Machine-learning estimates, not calculations

* HfSiO4 in I41/amd, Al on Hf's site next to Y on Hf's site: surrogate hybrid DFT (HSE06) E_bind for Al_Hf⁰ + Y_Hf⁻ → (Al_Hf–Y_Hf)⁻ (positive if bound) 0.23 eV
* 2H-WSe2 in P63/mmc, #194, O_Se-Ga_W pair: ML-predicted hybrid DFT (HSE06) E_bind for Ga_W²⁻ + O_Se⁰ → (Ga_W–O_Se)²⁻ (positive if bound) 0.26 eV
* alpha-Al2O3, Y_Al-Fe_Al pair: ML-estimated hybrid DFT (HSE06) E_bind for Fermi energy at the valence band edge (positive if bound) -0.14 eV
* zinc-blende AlAs in F-43m, Li on Al's site next to a vacancy of As: estimated hybrid DFT (HSE06) E_bind for neutral pair from neutral constituents (positive if bound) 2.7 eV
* HfO2 in Pca21, #29, Be_i-Ta_Hf pair: ML-estimated hybrid DFT (HSE06) E_bind for neutral pair from neutral constituents (positive if bound) 0.54 eV
* alpha-quartz SiO2 in P3221, Sc on Si's site next to interstitial K: surrogate hybrid DFT (HSE06) E_bind for Sc_Si⁻ + K_i⁺ → (Sc_Si–K_i)⁰ (positive if bound) 1.34 eV
* wurtzite GaN in P63mc, #186, N_i-Va_Ga pair: ML-predicted hybrid DFT (HSE06) E_bind for Va_Ga²⁻ + N_i⁰ → (Va_Ga–N_i)²⁻ (positive if bound) 3.19 eV
* hexagonal La2O3 in P-3m1, #164, Y_La-Br_O pair: ML-estimated hybrid DFT (HSE06) E_bind for Fermi energy at mid-gap (positive if bound) 0.37 eV
* zinc-blende GaP in F-43m, In on Ga's site next to In on Ga's site: estimated hybrid DFT (HSE06) E_bind for In_Ga⁰ + In_Ga⁰ → (In_Ga–In_Ga)⁰ (positive if bound) 0 eV
* InGaZnO4 in P2/m, P on Ga's site next to interstitial Cr, an ordered alloy: surrogate hybrid DFT (HSE06) E_bind for P_Ga²⁺ + Cr_i³⁺ → (P_Ga–Cr_i)⁵⁺ (positive if bound) -1.39 eV
* wurtzite ZnO in P63mc, #186, Mo_Zn-Ge_Zn pair: ML-predicted hybrid DFT (HSE06) E_bind for Ge_Zn⁰ + Mo_Zn⁺ + e⁻ → (Ge_Zn–Mo_Zn)⁰ (positive if bound) 0.22 eV
* 4H-SiC in P63mc, Mg on C's site next to Ti on Si's site: ML-hybrid DFT (HSE06) E_bind for Mg_C⁰ + Ti_Si⁰ → (Mg_C–Ti_Si)⁰ (positive if bound) 1.16 eV
* diamond cubic Si in Fd-3m, #227, Ga_Si-B_Si pair: ML-estimated hybrid DFT (HSE06) E_bind for Fermi energy at the valence band edge (positive if bound) 0.2 eV
* wurtzite AlN in P63mc, Cl on N's site next to Sc on Al's site: ML-hybrid DFT (HSE06) E_bind for Cl_N⁺ + Sc_Al⁰ → (Cl_N–Sc_Al)⁺ (positive if bound) 0.5 eV
* β-Ga2O3 in C2/m, Mo on Ga's site next to Zn on Ga's site: estimated hybrid DFT (HSE06) E_bind for Fermi level at the host's own trapped hole's level (positive if bound) 0.15 eV
* monoclinic ZrO2, Zr_O-Mg_Zr pair: estimated hybrid DFT (HSE06) E_bind for Fermi energy at the conduction band edge (positive if bound) 0.17 eV